Predictions of a model fitted to DFT for real and hypothetical materials (not calculations).

When the YOF(0001)/Pd(001) interface is calculated with ML-r²SCAN+rVV10 with HSE06 band edges, the n-type SBH is 3.67 eV.
When the B₂O₃(01−11)/Sc(0001) interface is calculated with ML-r²SCAN+rVV10 with HSE06 band edges, the n-type SBH is 2.85 eV.
When the Hf-terminated SrHfO₃(010)/CoAl(110) interface is calculated with ML-r²SCAN+rVV10 with HSE06 band edges, the n-type SBH is 2.51 eV.
When Mg(0001) on BeAl2O4(101) (olivine structure) is calculated with ML-r²SCAN+rVV10 with HSE06 band edges, the n-type SBH is 3.56 eV.
We ran ML-r²SCAN+rVV10 with HSE06 band edges on the SrMoO₄(112)/Sb(0001) interface and found that its n-type SBH is 1.27 eV.
We ran ML-r²SCAN+rVV10 with HSE06 band edges on the CaTiO₃(100)/Sb(0001) interface and found that its n-type SBH is 0.65 eV.
We ran ML-r²SCAN+rVV10 with HSE06 band edges on the LaGaO₃(120)/Cu(111) interface and found that its n-type SBH is 2.44 eV.
When Zr(0001) on Ga2O3(0001) (corundum structure) is calculated with ML-r²SCAN+rVV10 with HSE06 band edges, the n-type SBH is 0.46 eV.